Machine-learning estimates, not calculations

m-HfO₂, Hf vacancy adjacent to a Cu interstitial defect by ML-estimated hybrid DFT (HSE06) (remark: shallow levels aren't counted) → trap level Et − Ev (-/2-) 1.9 eV